HfZr3Ni5Ge3As2 (R3m); ML-r²SCAN; formation energy -0.83 eV/atom
Sc8Ti3Al3Re9Ni4 (P-4); ML-r²SCAN; plasma frequency 1.87 eV
Ti4WBi2 (I4/mcm); ML-r²SCAN; bulk modulus 87 GPa
rhombohedral Ba2PCl (10-14)/orthorhombic ScAlO3 (110) heterojunction; ML-r²SCAN+rVV10 with HSE06 band edges; valence offset (film less substrate) 3.19 eV
cubic ScSe (100)/rhombohedral RbLaO2 (10-14) stack; ML-r²SCAN+rVV10 with HSE06 band edges (remark: this method failed a lab check); electron barrier 0.70 eV
amorphous SiO2/HfO2 with a mixed-oxide dipole layer (50% Al, 50% Mg); ML-r²SCAN (remark: a learned potential made the glass; this method failed a lab check; the HfO2 is largely crystalline); threshold shift -0.129 V
Ni(111) on BaO(001) (rock salt structure); ML-r²SCAN+rVV10 (remark: this method failed a lab check); work of separation 1.01 J/m²
CaV2ZnSbO9 (P21); ML-HSE06, on the structure from r²SCAN; electronic permittivity in HSE06 3.90